Machine-learning estimates, not calculations

ML-predicted r2SCAN+rVV10 run on WC(10-10)/Ba2PdF6(100) stack (remark: this method failed a lab check: work of separation) finished: work of separation W_sep = 1 J m⁻²
ML-predicted r2SCAN+rVV10 run on TiGa3(101)/Ta2N(10-10) stack finished: work of separation W_sep = 3.4 J m⁻²
ML-predicted r2SCAN+rVV10 run on Pm-3m HoHg(100) on F-43m AlAs(110) (remark: this method failed a lab check: work of separation) finished: work of separation W_sep = 2.1 J m⁻²
ML-predicted r2SCAN+rVV10 run on P63/mmc Ti2AlN(0001) on Pm-3m BaNbO3(110) finished: work of separation W_sep = 2.7 J m⁻²
ML-predicted r2SCAN+rVV10 run on Pnma TiB(210) on Fddd RuGa2(010) (remark: this method failed a lab check: work of separation) finished: work of separation W_sep = 3.9 J m⁻²
ML-predicted r2SCAN+rVV10 run on Fm-3m Cu(100) on P63/mmc BaAgP(10-10) (remark: this method failed a lab check: work of separation) finished: work of separation W_sep = 1.3 J m⁻²
ML-predicted r2SCAN+rVV10 run on NbSi2(10-10)/HfTe2(0001) stack finished: work of separation W_sep = 1.1 J m⁻²
ML-predicted r2SCAN+rVV10 run on ZrW2(100)/HoAs(100) stack finished: work of separation W_sep = 2.5 J m⁻²